| Compound | Space group | Case | Functional | Remark | Result |
|---|---|---|---|---|---|
| BaTe3 (barium tritelluride) | P-421m, tetragonal | I-on-Te substitution (I_Te), defect formation energy minimized over growth conditions | ML-r2SCAN+rVV10 with HSE06 band edges | further charges may be stable | formation energy (EF = Eg/2) 0.87 eV |
| monolayer WSSe (Se side down) on PdBi2 | - | - | ML-r2SCAN+rVV10 | - | energy per unit area to separate the interface into unrelaxed slabs 0.33 J m⁻² |
| H6Li2N3Rb | P1, triclinic | - | ML-r2SCAN+rVV10 | - | formation energy per atom -0.53 eV atom⁻¹ |
| (2 0 -1) C2GaZr4 surface | C2/m, monoclinic | - | an ML model of the study of adsorption in HSE06+D4 (starting from r2SCAN's structures) | - | hydrogen adsorption energy E_ads at the HSE06-D4 level -1.26 eV |
| amorphous Si77Al23 oxynitride with 5% N | - | - | ML-HSE06 | a learned potential made the glass | estimated Eg (with band tails) 5.46 eV |
| B2H9Lu4N3O9 | P1, triclinic | - | ML-HSE06 | - | estimated band gap 5.59 eV |
| AlFeSc2 | Fm-3m, cubic | - | ML-r2SCAN | - | formation energy per atom -0.21 eV atom⁻¹ |
| Li2CuGeSbPSe6 | Pmn21 | - | ML-r2SCAN+rVV10 | - | bulk modulus B0 32.6 GPa |
| Ca2ZnBi | P4/mmm | - | ML-r2SCAN+rVV10 | - | formation energy per atom -0.63 eV atom⁻¹ |
| Ga2AlP3 | Imm2 | P vacancy | ML-HSE06 | further charges may be stable | trap level Et − Ev (0/+) 1.35 eV |
| Ag4Ir | I4/mmm | (102) surface | ML-r2SCAN+rVV10 | - | specific surface energy 1.48 J m⁻² |
| melt-quenched amorphous Si0.68Sc0.26B0.06O1.34N0.33 | - | - | ML-r2SCAN+rVV10 | a learned potential made the glass | gravimetric density 2.78 g/cc |
| Bi6Sc2SeTa3Te4 | R-3m, rhombohedral | - | ML-r2SCAN+rVV10 | - | plasma frequency ωp 2.60 eV |
| SiO2 (silica) | I-42d, tetragonal | O monovacancy (V_O), defect formation energy minimized over growth conditions | ML-r2SCAN with HSE06 band edges | further charges may be stable | formation energy (EF = Eg/2) 1.29 eV |
| 1L-ZrS2 on a CoSi2 (110) electrode | - | - | ML-r2SCAN+rVV10 with HSE06 band edges | this method failed a lab check | n-type Schottky barrier 0.43 eV |
| In0.375Al0.625As0.6875Sb0.3125/InP1−xSbx (x = 0.4375) heterojunction, pseudomorphic on GaSb(110) | - | - | ML-HSE06 with spin–orbit coupling | this method failed a lab check | band offset CBM(InP0.5625Sb0.4375) − CBM(In0.375Al0.625As0.6875Sb0.3125) -0.26 eV |